* CsAlHCl3(213) surface (space group #140): ML-DFT (r2SCAN) γ_surf 0.10 J/m2